ML estimates for known or invented materials (not simulated directly).

ML-DFT-r2SCAN run on Hf2TiTaAl3 [P6mm, hexagonal], (0001) slab finished: E_surf = 2.22 J m⁻²